According to ML-r2SCAN+rVV10 with HSE06 band edges, the V(110)/SiO2(111) (α-cristobalite type) interface has an electron injection barrier of 3.70 eV.